Rough figures, taken from calculations and perturbed at random.

The E$_{seg}$ (from bulk Si) for an interstitial O atom at the Si$_{0.5}$Ge$_{0.5}$-on-Si(110) interface (1.19×10¹⁴ cm⁻²) (remark: the alloy is an ordered stand-in), according to approximate HSE06 hybrid DFT, is -0.2 eV.
The approximate r2SCAN meta-GGA functional places the segregation energy E$_{seg}$ from the InP interior for the S-on-As or S-on-P substitutional defect at the interface of In$_{0.5}$Al$_{0.5}$As on (001) InP (1.43×10¹⁴ cm⁻²) at -0.02 eV.
The short answer is that the approximate r2SCAN meta-GGA E$_{seg}$ (from bulk Si) for an interstitial H atom at the Si$_{0.5}$Ge$_{0.5}$-on-Si(001) interface (1.69×10¹⁴ cm⁻²) (remark: the alloy is an ordered stand-in) is 0.01 eV.
The segregation energy E$_{seg}$ from the AlN interior that approximate r2SCAN meta-GGA assigns to AlN on GaN(0001) with Cu incorporated interstitially at the interface (2.85×10¹⁴ cm⁻²) is -0.6 eV.
The segregation energy E$_{seg}$ from the In$_{0.5}$Al$_{0.5}$As interior that approximate HSE06 hybrid DFT assigns to the In$_{0.5}$Al$_{0.5}$As/In$_{0.5}$Ga$_{0.5}$As(001) heterojunction with an interfacial N_As defect (1.44×10¹⁴ cm⁻²) is 0.0 eV.
For an interstitial Na atom at the Si$_{0.5}$Ge$_{0.5}$-on-Si(001) interface (1.69×10¹⁴ cm⁻²) (remark: the alloy is an ordered stand-in), approximate r2SCAN meta-GGA gives the E$_{seg}$ (from bulk Si) as about -0.23 eV.
Within approximate r2SCAN meta-GGA, the segregation energy E$_{seg}$ from the Si$_{0.5}$Ge$_{0.5}$ interior for substitutional Bi on Ge or Si sites at the Si$_{0.5}$Ge$_{0.5}$/Si(111) interface (0.65×10¹⁴ cm⁻²) (remark: the alloy is an ordered stand-in) comes to about -0.09 eV.
Density functional theory with approximate r2SCAN meta-GGA puts the segregation energy E$_{seg}$ from the Al$_{0.5}$Ga$_{0.5}$As interior for the Fe-on-Al or Fe-on-Ga substitutional defect at the interface of Al$_{0.5}$Ga$_{0.5}$As on (001) GaAs (1.56×10¹⁴ cm⁻²) at -0.01 eV.
With exchange and correlation described by approximate r2SCAN meta-GGA, the E$_{seg}$ (from bulk Si) for an interstitial O atom at the GaP-on-Si(001) interface (1.69×10¹⁴ cm⁻²) is -0.2 eV.
The segregation energy E$_{seg}$ from the In$_{0.5}$Al$_{0.5}$As interior for the In$_{0.5}$Al$_{0.5}$As/In$_{0.5}$Ga$_{0.5}$As(001) heterojunction with an interfacial P_As defect (0.72×10¹⁴ cm⁻²), according to approximate r2SCAN meta-GGA, is 0.00 eV.
